Estimates from a network trained on simulations (not first-principles results):

| formula | symmetry | system | theory | remark | result |
|---|---|---|---|---|---|
| BaSrRuO₄ | I4mm | - | ML-DFT (r2SCAN) | - | paramagnetic Curie temperature θ_p 564 K |
| Sr₃Ag₂In₉ | Immm | - | ML-DFT (r2SCAN) | - | figure of merit ρλ along the optimal transport axis 23.1 ×10⁻¹⁶ Ω m² |
| PbGeO₄ | I4₁/amd | - | ML-DFT (r2SCAN) | - | absolute infrared intensity of the most intense band 1735 km/mol |
| Sb₂AuAlF₆ | C2/m | at 300 K | ML-DFT (r2SCAN) | - | lattice heat diffusivity 0.65 mm²/s |
| Pt₄Au₃Al₄ | I4/mmm | - | ML-DFT (r2SCAN) | - | Young's modulus 115 GPa |
| Mg₃Au | P6₃/mmc | - | ML-DFT (r2SCAN) | - | phonon contribution to the Helmholtz free energy (T = 50 K) 31.8 meV atom⁻¹ |
| N₁₂H₈ClFO | Pm3̄m | - | ML-r²SCAN+rVV10 | - | average sound velocity 3.08 km s⁻¹ |
| Zr4Ti2O | C2/m | - | ML-DFT (r2SCAN) | - | imaginary part of the interband dielectric function at 2 eV 24.7 |
| Mg₆SbPN₂ | P4/mmm | - | ML-DFT (r2SCAN) | - | electron eff. mass (ab plane) 0.32 mₑ |
| ZnSnWO₄ | Imma | - | ML-r²SCAN+U | - | m_e* (DOS) 1.81 mₑ |
| Si2TeO5 | C2/c | at 300 K | ML-DFT (r2SCAN) | - | upper cut-off frequency enclosing 90% of the integrated spectral thermal conductivity κ(ω) 271 1/cm |
| MgGa₂Te₄ | R3̄m | - | ML-r²SCAN+rVV10 | - | elastic modulus c13 11 GPa |
| CaMgAlCu | R3m | - | ML-DFT (r2SCAN) | - | imaginary part of the dielectric constant at a wavelength of 633 nm 13.7 |
| ZnFe2O4 | P4122 | (110) surface | ML-DFT (r2SCAN) | - | E − E_VBM of occupied surface states 0.247 eV |
| Pd₈CuAu₃ | P1 | - | ML-DFT (r2SCAN) | - | optical reflectivity R at 633 nm 66.6 % |
| Y₂MnBBi | P2/c | - | ML-DFT (r2SCAN) | - | λ_dip (reflectance) 540 nm |
| CaLaNi4Ge3Au | P4 | - | ML-DFT (r2SCAN) | - | elastic modulus c66 26.8 GPa |
| Co₂NbGa | Fm3̄m | - | ML-DFT (r2SCAN) | - | vibrational energy at 0 K 36.2 meV atom⁻¹ |
| Sc₄Zn₃Ge | R3̄m | - | ML-DFT (r2SCAN) | - | volume-normalized absorption cross section of a small nanosphere in water (700–1350 nm) 4.43 μm²/μm³ |
| LiZrAg₃S₂O₂ | Pnma | - | ML-r²SCAN+rVV10 shifted to the HSE06 gap | - | photon energy at which the direct absorption coefficient reaches 10 μm⁻¹ 3.23 eV |
| Si₄H₇InO₅ | Cmcm | - | ML-r²SCAN+rVV10 shifted to the HSE06 gap | - | n(0) 1.67 |
| RhMgO₂F | P4mm | at 300 K | ML-r²SCAN+rVV10 | - | lattice contribution to the thermal conductivity 31.9 W/(m K) |
| YBiSe₃ | P2₁/m | Y-site Mg (MgY), in the growth that favours it most | ML-r²SCAN+rVV10 with HSE06 band edges | further charges may be stable | formation energy E_f of the defect with charge +2 for a Fermi level at the top of the valence band 1.04 eV |
| SrMo(PO4)2 | C2/m | - | ML-r²SCAN+U | - | elastic modulus c11 127 GPa |
| BaSi₄Al₅ | P4/mmm | - | ML-DFT (r2SCAN) | - | energy of the lowest plasmon mode 13.8 eV |
| Hg3Cu2Sb4 | C2/m | - | ML-r²SCAN+rVV10 | - | total DOS at the Fermi energy 0.330 per eV per atom |
| Fm3̄m NaI(110) covered by C2/c SrGa₄O₇(100) | - | - | ML-r²SCAN+rVV10 | - | interfacial dipole shift 0.80 eV |
| LaYAgPt | Amm2 | - | ML-DFT (r2SCAN) | - | optical reflectivity R at 650 nm 52.5 % |
| Se₂MgSbAs | Cmc2₁ | - | ML-r²SCAN+rVV10 shifted to the HSE06 gap | - | birefringence in the long-wavelength limit 0.40 |
| Ti₄AlV₁₀As₇ | Fm3̄m | - | ML-DFT (r2SCAN) | - | rms band velocity at the Fermi level 1.72 ×10⁵ m/s |
| BaYPt₂Zn₂ | P3̄m1 | - | ML-DFT (r2SCAN) | - | perceptual lightness L* 80.1 |
| Co₂Ni₉Ir₃Rh₆ | P4̄3n | - | ML-DFT (r2SCAN) | - | density of states at the Fermi level with spin-orbit coupling 1.08 per eV per atom |